Approximate values from a learned model for possibly hypothetical materials (not calculations):

Calculations on the dilute limit of Nb doping in bct In with ML-r²SCAN yield a solution energy referenced to the solute's elemental chemical potential of 1.20 eV.

With ML-r²SCAN, we obtain for a-As8S33Se59 (remark: a learned potential made the glass) a dielectric constant κ (static) of 7.03.

With ML-HSE, we obtain for a-As26S48Sb16Si10 (remark: a learned potential made the glass) an estimated electronic gap not counting tail states of 2.31 eV.

With ML-r2SCAN with HSE06's shift, we obtain for a-Al10Se29Te61 (remark: a learned potential made the glass; this method failed a lab check) an estimated Tauc-plot optical bandgap of 0.66 eV.

Calculations on a-Ta2O5-Al2O3-Ga2O3 (29 mol% Al2O3 and 7 mol% Ga2O3, balance Ta2O5) with ML-r²SCAN (remark: a learned potential made the glass) yield an estimated energy gap including band tails of 3.69 eV.

With ML-r2SCAN+rVV10, we obtain for K2CaP2S6·8H2O (C2/c, monoclinic) an elastic shear modulus of 9.5 GPa.

Calculations on V2MoPd3O12 (Pnma) with ML-HSE yield an estimated bandgap energy of 1.28 eV.

With ML-r2SCAN with HSE06 band edges, we obtain for an Y5Ge3/3C-SiC (100) Schottky junction (remark: this method failed a lab check) an E_c − E_F at the interface of 0.42 eV.